# Neural-network predictions for known or invented materials

an ML model of a dielectric-dependent hybrid + spin-orbit coupling run on interface of SrxCa1−xTiO3 (x = 0.5) with SrxPb1−xTiO3 (x = 0.5) on a (001) KNbO3 substrate (remark: this method failed a lab check) finished: ΔEc (Sr0.5Pb0.5TiO3 relative to Sr0.5Ca0.5TiO3) = -0.09 eV
an ML model of a dielectric-dependent hybrid + spin-orbit coupling run on interface of β-Al1.5In0.25Ga0.25O3 with β-AlxIn1−xGaO3 (x = 0.75) on a (010) β-In0.25Ga1.75O3 substrate (remark: this method failed a lab check) finished: ΔEc (β-Al0.75In0.25GaO3 relative to β-Al1.5In0.25Ga0.25O3) = -0.43 eV
an ML model of a dielectric-dependent hybrid + spin-orbit coupling run on interface of KNbO3 with K0.5Na0.5Ta0.5Nb0.5O3 on a (001) KNbO3 substrate (remark: this method failed a lab check) finished: ΔEc (K0.5Na0.5Ta0.5Nb0.5O3 relative to KNbO3) = 0.39 eV
an ML model of a dielectric-dependent hybrid + spin-orbit coupling run on interface of β-Al1.5In0.25Ga0.25O3 with β-Al0.25In0.5Ga1.25O3 on a (001) β-Ga2O3 substrate (remark: this method failed a lab check) finished: ΔEc (β-Al0.25In0.5Ga1.25O3 relative to β-Al1.5In0.25Ga0.25O3) = -1.05 eV